Q: What does ML-r2SCAN with HSE06's shift give for amorphous 43.8HfO₂-32.3TiO₂-19.8SrO-4.2Ta₂O₅ (mol%) (remark: a learned potential made the glass; this method failed a lab check)?
A: The n(633 nm) is 2.08.